Please note that all values here are machine-learned estimates of the indicated method's results, not actual calculations or measurements. Some random noise has been added.

Property: total vacancy-dopant binding energy; system: the dopant-decorated vacancy PMg2V in silicon (remark: all defects neutral); ML-estimated HSE06 value: 5.68 eV.
When the complex formed when interstitial N joins a vacancy with four B on neighbouring lattice sites in Ge (remark: all defects neutral) is treated with ML-estimated HSE06, the interstitial-to-cluster binding energy is 4.07 eV.
According to ML-estimated HSE06, the binding energy of the added interstitial for interstitial Au bound to a single Al4V defect in Si (remark: all defects neutral) equals 4.1 eV.
Method: ML-estimated HSE06; property: binding energy of the added interstitial; structure: an extra Sc atom between lattice sites attached to a dopant-vacancy complex of composition As3V in silicon (remark: all defects neutral); value: 3.2 eV.
Modelling one Sc atom in an interstitial position next to Ba at a site normally held by Ge in SiGe, ordered as zinc blende (the real alloy is random) with ML-estimated HSE06, one finds that the pair binding strength (energy by which the neutral pair lies below its separate neutral constituents) is 2.97 eV.
The value we adopt for the ML-estimated HSE06 defect-pair binding energy of substitutional Sn on the Si site directly beside an interstitial O atom in silicon (remark: all defects neutral) is -0.3 eV.
Evaluating the pair stabilization energy (energy saved by combining two neutral defects into a neutral complex) for the Mo-on-Si substitution as a nearest neighbour of a single Li interstitial in silicon with ML-estimated HSE06 gives 1.2 eV.
At the ML-estimated HSE06 level, the binding energy (cost of moving the two defects far apart, all species neutral) for the first-neighbour pair formed by Br substituting for Si and Ba on the Ge sublattice in SiGe is 3.3 eV.
Within the ML-estimated HSE06 approximation, the cumulative binding energy for the vacancy-dopant cluster Se3BeV in silicon (remark: all defects neutral) takes the value 9.9 eV.
System: Sn substituting for Ge in the first coordination shell of the V_Si defect in SiGe (F-43m); functional: ML-estimated HSE06; neutral-pair binding energy (positive when the pair is more stable than its separate neutral parts): 1.06 eV.
